Estimates, from a fitted model

# ML-estimated shear modulus [gigapascals]; ML-estimated Young's modulus [GPa]; ML-estimated Debye temperature θ_D [K]; ML-estimated formation energy [eV atom⁻¹]
sodium rhodium fluoride NaRh₂F₇ | 26, 66, 320, -2.05
RbCl₀.₄I₀.₆ | 5.8, 14.9, 130, -1.92
cesium zinc oxide Cs₂ZnO₂ | 13, 35.5, 180, -1.55
CdFe₂Sb₂(PS₄)₆ | 13, 31.9, 230, -0.35
SiAs₂O₅ | 21, 49.1, 320, -2.00
sodium cesium oxide Na₀.₀₃Cs₀.₉₇O₁.₈₇ | 6.2, 16.9, 140, -1.00
aluminum rhodium carbide AlRh₃C (Pm3̄m, #221) | 90, 237, 400, -0.45
lithium oxide Li₃O | 30, 71, 690, -1.52